Estimates for ideal, clean interfaces

ML-estimated r²SCAN+rVV10 gives tetragonal NbP(101)/cubic BaS(100) (remark: this method failed a lab check: work of separation) a work of separation of 0.9 J/m².
ML-estimated r²SCAN+rVV10 predicts that hexagonal MoN(11-20)/cubic Ti3InN(111) has a work of separation of 5 J/m².
ML-estimated r²SCAN+rVV10 predicts that hexagonal Sr(10-10)/orthorhombic AlO2H(100) (remark: this method failed a lab check: work of separation) has a work of separation of 0.6 J/m².
ML-estimated r²SCAN+rVV10 predicts that tetragonal Ta4N5(001)/tetragonal TiAlN2(001) [rock salt (100)] has a work of separation of 2.5 J/m².
ML-estimated r²SCAN+rVV10 gives tetragonal CuAu(101)/tetragonal SnO2(110) (remark: this method failed a lab check: work of separation) a work of separation of 1.4 J/m².
ML-estimated r²SCAN+rVV10 gives orthorhombic Pd3B(001)/trigonal HfS2(0001) (remark: this method failed a lab check: work of separation) a work of separation of 0.9 J/m².
ML-estimated r²SCAN+rVV10 gives I-42m Cu2WS4(001) on I-42d SiO2(001) a work of separation of 0.4 J/m².
ML-estimated r²SCAN+rVV10 gives tetragonal Pa(110)/orthorhombic Mg2PN3(100) (remark: this method failed a lab check: work of separation) a work of separation of 2.7 J/m².
ML-estimated r²SCAN+rVV10 predicts that cubic Ac(111)/cubic AlAs(110) (remark: this method failed a lab check: work of separation) has a work of separation of 1.6 J/m².
ML-estimated r²SCAN+rVV10 gives W(110) (Im-3m)/tetragonal ZnSiAs2(110) (remark: this method failed a lab check: work of separation) a work of separation of 3 J/m².
ML-estimated r²SCAN+rVV10 predicts that P-3m1 SnS2(0001) on Pmn21 Cu3AsS4(010) has a work of separation of 0.3 J/m².
ML-estimated r²SCAN+rVV10 predicts that cubic TbMg(100)/cubic LaZn(111) has a work of separation of 2.1 J/m².
ML-estimated r²SCAN+rVV10 gives hexagonal SrAs(10-10)/hexagonal LaSeF(10-10) a work of separation of 1.1 J/m².
ML-estimated r²SCAN+rVV10 gives cubic ScRh3(100)/rhombohedral Bi(0001) a work of separation of 2.3 J/m².
ML-estimated r²SCAN+rVV10 predicts that hexagonal ScB2(11-20)/W(111) (Im-3m) has a work of separation of 4.3 J/m².
ML-estimated r²SCAN+rVV10 gives R-3m SrSn2As2(0001) on Pm-3n Nb3Pt(111) a work of separation of 2.5 J/m².
ML-estimated r²SCAN+rVV10 gives hexagonal Pt2B(0001)/orthorhombic Hf3AlN(001) a work of separation of 4.4 J/m².
ML-estimated r²SCAN+rVV10 gives the interface between CuPd(110) and AlF3(01−12) (remark: this method failed a lab check: a work of adhesion's change between two substrates) a work of separation of 0.4 J/m².
ML-estimated r²SCAN+rVV10 predicts that tetragonal TiH2(101)/tetragonal Mo5Si3(101) has a work of separation of 3 J/m².
ML-estimated r²SCAN+rVV10 gives cubic VIr3(111)/hexagonal Tb(10-10) a work of separation of 4.1 J/m².
ML-estimated r²SCAN+rVV10 predicts that monoclinic MoO2(010)/TiO2(101) (P42/mnm) (remark: this method failed a lab check: work of separation) has a work of separation of 0.8 J/m².
ML-estimated r²SCAN+rVV10 predicts that R3m MoS2(0001) on P212121 As2O5(100) has a work of separation of 0.4 J/m².
ML-estimated r²SCAN+rVV10 predicts that trigonal Mg3Sb2(10-11)/cubic Mg2Sn(111) has a work of separation of 0.9 J/m².
ML-estimated r²SCAN+rVV10 gives tetragonal TiAl3(112)/cubic ScPt3(110) a work of separation of 4.6 J/m².